ML-r2SCAN gives RbPd$_3$O$_6$ [C2/m] an ε$_s$ of 9.8.
ML-r2SCAN and r2SCAN+rVV10 gives β-zirconium nitride chloride an ε$_s$ of 13.5.
ML-r2SCAN+U, with HSE06's ε∞ predicts that CuFeO$_3$ [Pnma] has an ε$_s$ of 21.5.
ML-r2SCAN+U and HSE06 predicts that PuTiO$_4$ [I4$_1$/a] has an ε$_s$ of 25.3.